Crystal	Symmetry	System	Method	Remark	Result
Zr$_2$N$_2$Te	P6$_3$/mmc, no. 194	-	ML-r2SCAN+rVV10	-	bulk modulus B$_0$ 147 GPa
a-SiO$_2$/Ta$_3$Si interface	-	-	ML-DFT-r2SCAN	a learned potential made the glass; this method failed a lab check	effective work function (EWF) 4.14 eV
HfTiNbSnB$_5$	P$\bar{6}$m2, no. 187	(11$\bar{2}$0) face	ML-DFT-PBEsol	-	vacuum work function 4.16 eV
Na$_2$MoVTe$_4$	P2/m, no. 10	-	ML-DFT-HSE06	-	estimated bandgap 0.00 eV
non-crystalline 78HfO$_2$-19MgO-3GeO$_2$ (mol%)	-	-	ML-DFT-r2SCAN	a learned potential made the glass	ε(0) 17.8
magnesium metastannate (MgSnO$_3$)	R$\bar{3}$, no. 148	interstitial O (O$_{i}$), in the growth limit that most favours this defect	ML-r2SCAN with HSE06 band edges	further charges may be stable	defect formation energy E^f for a mid-gap Fermi level 3.37 eV
Al$_3$Sn	Pmmn, no. 59	(021) face	ML-DFT-PBEsol	-	vacuum work function 4.14 eV
La$_3$Bi$_2$Te$_3$	P4/nmm, no. 129	-	ML-DFT-HSE06	-	estimated bandgap 0.00 eV
SnGe$_7$S$_8$	R3m, no. 160	interstitial Ge (Ge$_{i}$)	ML-DFT-HSE06	further charges may be stable	ε(+/0) − E$_v$ 0.75 eV
BaSr$_5$V$_2$GeO$_{13}$	P2$_1$/m, no. 11	temperature: 300	ML-DFT-r2SCAN	-	average LTC at 300 K excluding isotope scattering, from r2SCAN Boltzmann transport calculations 0.97 W/(m K)
Fd-3m C(111) on F-43m ZrGe(110)	-	-	ML-r2SCAN+rVV10 with HSE06 band edges	-	valence band offset ΔE$_v$ (positive if lower in the substrate) -0.53 eV
a-Al$_2$O$_3$/largely disordered MgV interface, with 4.5 O/nm² at the interface	-	-	ML-DFT-r2SCAN	a learned potential made the glass	unrelaxed work of adhesion 2.57 J/m2